# Learned estimates of DFT results for real and hypothetical materials (not simulated directly)

* amorphous Ti52Si48 oxide: ML-DFT-r2SCAN (remark: a learned potential made the glass) formation energy -2.94 eV per atom
* LiAgFeCr2VO8 (C2/m), (131) surface: an ML model of the study of adsorption in HSE06 (starting from r2SCAN's structures) hybrid-DFT (HSE06) adsorption energy for *H -0.96 eV
* LaTe/4H-SiC(000-1) contact: ML-r2SCAN with HSE06 band edges (remark: this method failed a lab check) φ_Bn 2.61 eV
* CdZn2Se3 (Cc, #9): ML-DFT-r2SCAN m_h* 0.70 mₑ
* Bi2Ti4O11(201) (C2/c)/KLaTe2(10-14) (R-3m) stack: ML-r2SCAN+rVV10 with HSE06 band edges barrier height for holes going from Bi2Ti4O11 to KLaTe2 -2.54 eV
* ordered ZnSe0.5S0.5 (I-42d, #122): ML-DFT-HSE06 ε_∞ 5.63
* Cs2SbH (Cmcm), (010) surface: ML-DFT-r2SCAN E_surf 0.13 J m⁻²
* ordered Mg0.5Zn0.5As2 (P2221, #17): ML-r2SCAN, quasi-harmonic to first order r²SCAN orientation-averaged coefficient of linear thermal expansion at 300 K 7.3 ppm/K
* Sr5ZrC3O13 (C2): ML-DFT-r2SCAN m_h* 6.6 mₑ
* C3Ni2AuLa2 (P3m1): ML-DFT-r2SCAN K_0 125 GPa
* La2RaPdO6(0001) surface (R-3, #148), from the bulk band edges: ML-DFT-r2SCAN valence band maximum below the vacuum level 3.16 eV
* Zr5InSb2 (I4/mcm): ML-DFT-r2SCAN predicted energy gap 0.00 eV
* Na14AlTl2Cr8In7S32 (P31c, #159): ML-r2SCAN+rVV10 shear modulus of elasticity 19.0 GPa
* Ca3Au2Mn2(001) surface (Immm, #71): ML-DFT-r2SCAN workfunction 2.60 eV
* Mg2Cd2SSe3 (C2): ML-HSEsol predicted energy gap 2.63 eV
* ZnSiN2(010) (Pna21)/Si(111) (Fd-3m) stack: ML-r2SCAN+rVV10 with HSE06 band edges barrier height for holes going from ZnSiN2 to Si -2.43 eV
* non-crystalline Ge55S42Se3: ML-r2SCAN+rVV10 (remark: a learned potential made the glass) mass density ρ_m 3.91 g/cm³
* Ga3CoO6 (P-1, #2), F_O: ML-DFT-HSE06 (remark: further charges may be stable) (+/0) thermodynamic transition level above the valence band edge 2.53 eV
* K3Ag2ScGe2S8 (P1), temperature: 300: ML-DFT-r2SCAN isotopically pure average lattice thermal conductivity at 300 K (r2SCAN, BTE) 0.42 W/(m K)
* AuAl8As7S32 (P21, #4): ML-DFT-HSE06 predicted energy gap 1.46 eV
* Co2Nb2O7 (P21/c, #14): ML-r2SCAN+U and HSE06 ε_∞ 4.53
* non-crystalline As64Te21Sb15: ML-r2SCAN+rVV10 (remark: a learned potential made the glass) Young's modulus 26.9 GPa
* Fr3ErO3 (Cmce, #64): ML-DFT-HSE06 E_form -1.93 eV per atom
* Fr7GaSn7Te5Se7 (C2/m, #12): ML-r2SCAN+rVV10 electron band mass 0.45 mₑ